crystal; theory; valence offset (film less substrate) [eV]
ZnCN2(110) [I-42d]/CrCl3(0001) [R-3] heterojunction; ML-r2SCAN+rVV10 with HSE06 band edges; 1.25